Machine-learning estimates for materials that may not exist:

tetragonal Ba5AgGa4 (#123) / ML-r2SCAN / reflectivity (650 nm) 62 %